Estimates only: a machine-learned model predicted what each named method would give, and no value below is a calculation or measurement. Some random noise has been added.

Within ML-predicted HSE, the binding energy (positive if they attract) (between neutral defects) for a vacancy of Cd next to Ca on Cd's site in zinc-blende CdTe (F-43m) comes to 0.5 eV.
For the platinum-lithium pair (Pt_B–Li_i) in h-BN, we find the ML-predicted HSE Eb (neutral defects, positive means attraction) to be 2.37 eV.
Question: For the Hf<sub>Ge</sub>–Ni<sub>Ge</sub> center in zinc-blende Si<sub>0.5</sub>Ge<sub>0.5</sub> (F-43m, cubic, alloy in an ordered configuration), what is the E<sub>b</sub> (positive if bound) for neutral defects in ML-predicted HSE? Answer: 0.7 eV.
The ML-predicted r²SCAN functional places the relaxed work of separation for Si2N2O(110) coated with Cr(110), with 3.3 atoms/nm² of F at the boundary (remark: not checked against measurements) at 1.76 J/m2.
Using ML-predicted HSE, we find that the binding energy (positive if they attract) (between neutral defects) for Y on Sc's site next to interstitial Ru in cubic Sc2O3 (Ia-3) is about 0.7 eV.
Checked the ML-predicted HSE binding energy (positive if they attract) (between neutral defects) for the Ag_Ti–Zn_Ti pair in anatase TiO₂ and got -0.5 eV.
For a system consisting of amorphous La0.6Al0.4O1.5 on Ge(001) with one Cu atom in an interstitial position at the interface (remark: an idealized interface; a learned potential made the glass), the ML-predicted r²SCAN best-site segregation energy (interface minus semiconductor interior) is -0.8 eV.
[ML-predicted HSE] The binding energy (energy released on pairing) for neutral defects for a defect pair of substitutional Re on the Ga site and substitutional Br on the N site (ReGa–BrN) in wurtzite GaN (P6$_3$mc, hexagonal) is 0.5 eV.
The entry for the Cr(110)/Na2O(111) interface with a sheet density of 5.8e14 O atoms per cm² (remark: not checked against measurements) records the ML-predicted r²SCAN interfacial work of separation as 0.3 J/m2.
Entry for the Nb(110)/GaN(10-10) interface after the addition of 0.61 ML of C (remark: this method failed its lab check): ML-predicted r2SCAN+rVV10 work of separation = 2.1 J/m2.
We consider W on Ge's site next to interstitial Mn in diamond-cubic Ge (Fd-3m), for which the ML-predicted HSE binding energy (positive if they attract) (between neutral defects) is 2.36 eV.
With the ML-predicted HSE functional, the Eb (neutral defects, energy released on pairing) for a pair made of a Sc substitutional on Cd and a S substitutional on Te in zinc-blende CdTe works out to 0.4 eV.
For the Ba(110)/Ta2Si(112) interface with 4.6e14 atoms/cm² of C (remark: not checked against measurements), ML-predicted r²SCAN gives the work of adhesion (energy per area to part the interface into relaxed surfaces, leaving the impurity where the energy is lower) as 2.3 J/m2.
For N occupying one Si site at the plane of contact between Bi (arsenic type) and Si(001) (remark: an idealized interface), the segregation energy per atom (most stable interface position minus a position inside the semiconductor) at the ML-predicted r²SCAN level of theory is about -1.56 eV.
Within ML-predicted HSE, the association energy (positive means attraction) for neutral defects for a tellurium–lanthanum defect pair (Te_{Ge}–La_{Ge}) in germanium comes to about 2.6 eV.
In the ML-predicted r²SCAN description of the amorphous Ta0.8B0.2O2.3/Si3Ge(001) interface with substitutional B (remark: an idealized interface; a learned potential made the glass), the dopant segregation energy (best interface site relative to the semiconductor interior, negative if the interface is preferred) is 0.2 eV.
Going by ML-predicted HSE, the total neutral-cluster binding energy for a monovacancy with three P and one As substituted in its first shell in Ge should be about 6.0 eV.
